# Learned estimates of DFT results (not simulated directly)

formula & symmetry & case & theory & remark & result \\
\hline
cubic TbZn (100)/trigonal BaMg$_{2}$Sb$_{2}$ (0001) & - & - & ML-r2SCAN+rVV10 & this method failed a lab check & work of separation per unit area 1.55 J/m2 \\
LaInO$_{3}$/KNbO$_{3}$ heterojunction on SrHfO$_{3}$(001) & - & - & an ML model of a dielectric-dependent hybrid+SOC & this method failed a lab check & valence band step from KNbO$_{3}$ to LaInO$_{3}$ -0.18 eV \\
GaAs$_{1-x}$Sb$_{x}$ (x = 0.875)/GaAs heterojunction on GaSb(110) & - & - & ML-HSE06+SOC & this method failed a lab check & conduction band step from GaAs$_{0.125}$Sb$_{0.875}$ to GaAs -0.76 eV \\
Sr$_{2}$PtTe(3 3 1) surface & #225 & - & ML-r2SCAN & - & ionization potential 3.69 eV \\
Ir in Ni at 900 K & - & - & ML-r2SCAN & - & ΔG$_{seg}$ (bulk → GB) -0.20 eV \\
GeP$_{2}$N$_{4}$(1 1 0) surface & #33 & - & ML-r2SCAN+rVV10 & - & surface energy γ 1.36 J/m2 \\
MnPtO$_{3}$(0001) surface & #148 & - & ML-r2SCAN & - & ionization potential 4.52 eV \\
amorphous Al70B21Hf9 oxide & - & - & ML-r2SCAN & a learned potential made the glass & static dielectric constant ε$_{0}$ 8.4 \\
SrAl2Ge2 & P-3m1 & (10-11) surface & ML-r2SCAN & - & r2SCAN-calculated fluorine adsorption energy ΔE_F -1.76 eV \\
MgHgZn$_{2}$S$_{4}$ & #121 & - & ML-r2SCAN+rVV10 & without LO-TO splitting & highest optical phonon frequency at Γ 367 cm⁻¹ \\
Ce3HfZr4Fe4S20 & P4/mmm & - & ML-r2SCAN+rVV10 & - & estimated electronic band gap 0.00 eV \\
Be$_{3}$HgO$_{4}$ & #75 & F-for-O substitution & ML-r2SCAN with HSE06 band edges & further charges may be stable & trap level E$_{t}$ − E$_{v}$ (+/0) 2.72 eV \\
CaTc(BO$_{3}$)$_{2}$(11$\bar{2}$0) surface & #148 & from the bulk band edges & ML-HSE06 & - & ionization potential 7.23 eV \\
Sr$_{2}$CoScAsO$_{3}$(0 0 1) surface & #129 & - & ML-r2SCAN+rVV10 & - & surface energy γ 1.03 J/m2 \\
MgMo$_{2}$O$_{4}$ & #88 & - & ML-r2SCAN+U & without LO-TO splitting & highest optical phonon frequency at Γ 628 cm⁻¹ \\
SrS$_{2}$ & #12 & - & ML-HSE06 & - & ε$_{inf}$ 4.42 \\